A fitted model's guesses for known or invented materials (not calculations)

ML-r²SCAN+rVV10 predicts that CsEuSiS4 in P2_12_12_1, no. 19 (at 300 K) has a κ-weighted median phonon speed of 1.60 km s⁻¹.
ML-r²SCAN predicts that Ni2(BO3)(OH) in I4_1/a, no. 88 (at 300 K) has a κ-weighted median phonon speed of 3.70 km s⁻¹.
ML-r²SCAN+rVV10 gives Al4Bi3As in I-42m, no. 121 (at 300 K) a κ-weighted median phonon speed of 1.92 km s⁻¹.
ML-r²SCAN+rVV10 predicts that CdMnCr4Te8 in F-43m (at 300 K) has a κ-weighted median phonon speed of 1.84 km s⁻¹.
ML-r²SCAN predicts that MgMoO4 in P6_3/mmc, no. 194 (at 300 K) has a κ-weighted median phonon speed of 3.01 km s⁻¹.
ML-r²SCAN gives Ca2ZnF6 in Pnnm, no. 58 (at 300 K) a κ-weighted median phonon speed of 2.41 km s⁻¹.
ML-r²SCAN+rVV10 predicts that AgIrF6 in C2, no. 5 (at 300 K) has a κ-weighted median phonon speed of 1.53 km s⁻¹.
ML-r²SCAN+U+rVV10 predicts that KNaFe2Cl8 in P1 (at 300 K) has a κ-weighted median phonon speed of 1.53 km s⁻¹.
ML-r²SCAN gives Tl3VO4 in P6_3, no. 173 (at 300 K) a κ-weighted median phonon speed of 1.143 km s⁻¹.
ML-r²SCAN+U predicts that BiMgO3 in P-1, no. 2 (at 300 K) has a κ-weighted median phonon speed of 2.49 km s⁻¹.
ML-r²SCAN+U gives AgRhO2 in C2/m, no. 12 (at 300 K) a κ-weighted median phonon speed of 3.30 km s⁻¹.
ML-r²SCAN predicts that Ba2Mn2OS2F2 in P2/m (at 300 K) has a κ-weighted median phonon speed of 2.32 km s⁻¹.